Estimates, from a fitted model

Columns: ML-estimated highest phonon frequency ω_max [cm⁻¹]; ML-estimated bulk modulus [gigapascals]; ML-estimated Knoop hardness [HV]; ML-estimated total thermal conductivity [W/(m K)]
NaYSe2 (R-3m) = 201 41 180 3.23
Ba0.83Sr0.17MoO4 = 898 58 320 3.09
CaTi2O5 = 855 130 690 3.79
La0.76Nd0.24B6 = 1177 170 2400 83
Sr2SiO3 = 851 80 691 2.06
BaMoO3(SO3) (P2_1/c) = 1169 47 290 1.83
DyAsS4 (I4_1/amd) = 448 48 240 2.62
Nd0.55TiFeBi0.45PbO6 = 729 120 562 1.62